Surrogate-model predictions for possibly hypothetical materials (not calculations)

crystal & functional & remark & hole barrier from the first layer into the second [eV] \\
\hline
La0.5Bi0.5AlO3/NaSbO3 on CaTiO3(001) & an ML model of a dielectric-dependent hybrid + spin-orbit coupling & this method failed a lab check & 1.26 \\
Ba0.5Sr0.5Zr0.25Ti0.75O3/LaAlxSc1−xO3 (x = 0.75) heterojunction grown on KTaO3(001) & an ML model of a dielectric-dependent hybrid + spin-orbit coupling & this method failed a lab check & 0.05 \\
KTaO3/BiInO3 heterojunction grown on PrScO3(001) & an ML model of a dielectric-dependent hybrid + spin-orbit coupling & this method failed a lab check & -0.75 \\
β-AlInxGa1−xO3 (x = 0.25)/β-AlGaO3 heterojunction grown on β-Al0.75In0.5Ga0.75O3(001) & an ML model of a dielectric-dependent hybrid + spin-orbit coupling & this method failed a lab check & -0.04 \\